Machine-learning estimates, not calculations

ML-estimated HSE06 run on monoclinic HfO2 (P2_1/c), magnesium incorporated on the hafnium sublattice complexed with an interstitial potassium atom (Mg_Hf–K_i) (remark: shallow levels aren't counted) finished: (+/-) transition level above the valence band = 1.05 eV
ML-estimated HSE06 run on 4H-SiC, gold incorporated on the silicon sublattice complexed with nickel incorporated on the carbon sublattice (Au_Si–Ni_C) (remark: shallow levels aren't counted) finished: (2-/3-) triple acceptor level above the valence band = 2.81 eV